Formula & Theory & Remark & Threshold voltage shift [V] \\
\hline
ZrO_x-inserted amorphous SiO2/HfO2 at a cation dose of 3.6×10¹⁴ cm⁻² & ML-r2SCAN & a learned potential made the glass; this method failed a lab check; the HfO2 is largely crystalline & -0.091 \\
amorphous SiO2/HfO2 with an oxide layer of 50% Lu and 50% Ti & ML-r2SCAN & a learned potential made the glass; this method failed a lab check; the HfO2 is largely crystalline & -0.091 \\
amorphous SiO2–HfO2 dielectric stack incorporating a layer of Te–Yb–O with cation fractions of 75% Te and 25% Yb & ML-r2SCAN & a learned potential made the glass; this method failed a lab check; the HfO2 is largely crystalline & -0.680 \\
amorphous SiO2–HfO2 dielectric stack incorporating a layer of W–Zr–O with cation fractions of 50% W and 50% Zr & ML-r2SCAN & a learned potential made the glass; this method failed a lab check; the HfO2 is largely crystalline & -0.150 \\